Predictions of a model fitted to DFT for known or invented materials (not calculations)

compound, space group, functional, colour CIELAB (L*)
Ba3PdZn, P21/m, ML-r2SCAN, 74.7
Hf₂Y₄ZnAl, P-3m1, ML-r2SCAN, 77.5
CaPd4Al6, P-6m2, ML-r2SCAN, 85.1
Nb₄ZnGeC₂, P-6m2, ML-r2SCAN, 75.4
PbC, P63/mmc, ML-r2SCAN+rVV10, 72.7
TaAlMn₂, Fm-3m, ML-r2SCAN, 72.9
gadolinium hexaboride, Pm-3m, ML-r2SCAN, 49.9
Mg3PdBi, P21/m, ML-r2SCAN, 80.0
HfPt₅, Cmmm, ML-r2SCAN, 80.0
Ba₂NiSbPt, C2/c, ML-r2SCAN+rVV10, 70.4
La₂Mg₃Ga₇Cu₁₂, Cmmm, ML-r2SCAN, 82.3
RuCl₂Br, Amm2, ML-r2SCAN+rVV10, 58.7
Mg₂Ni₂Ge, P4/mbm, ML-r2SCAN, 80.5
Y4Mn3Al8Si3Ir2, Cmmm, ML-r2SCAN, 75.8
Zr₄MnGaSiNi₅, I4/mmm, ML-r2SCAN, 77.4
Co4ZnGa5, P4/mmm, ML-r2SCAN, 77.3
Sc₇Al₃Si₈Bi₂, P6/mmm, ML-r2SCAN, 78.0
CaSrSn3, C2, ML-r2SCAN, 78.1
Sr₂Pt₄Mg₃Ga, P-4m2, ML-r2SCAN, 82.2
Mg₅RhNi₆, Immm, ML-r2SCAN, 82.5
VPtS, Cmcm, ML-r2SCAN, 76.2
YbFeCa, P-62m, ML-r2SCAN, 80.2
TiFeRhZn, I-4m2, ML-r2SCAN, 77.6
ScMg₂Ru, P4mm, ML-r2SCAN, 77.0
V₆MnSc, Pm-3, ML-r2SCAN, 81.7
Hf₂CuAuGa₂, P3m1, ML-r2SCAN, 77.1
PdFeP, P-62m, ML-r2SCAN, 76.3
BaLa₃Pd₁₂, P4/mmm, ML-r2SCAN, 74.5
Y₃Ni₆Zn₂, Im-3m, ML-r2SCAN+rVV10, 84.1
LaIrPd, Pnma, ML-r2SCAN, 78.0
CaPd₃Ge, P4/nmm, ML-r2SCAN, 81.2
Ba₃Pd₂Sb₃, Cmcm, ML-r2SCAN+rVV10, 68.9